Values estimated by a neural network for known or invented materials.

According to ML-DFT-r2SCAN, orthorhombic HfGe2Au (space group C222) has a DOS(EF) (with SOC) of 0.36 per eV per atom.
According to ML-DFT-r2SCAN, hexagonal Ti2PtCuGa2 (space group P-6m2) has an avg. Im ε_inter for λ from 800 to 2500 nm of 29.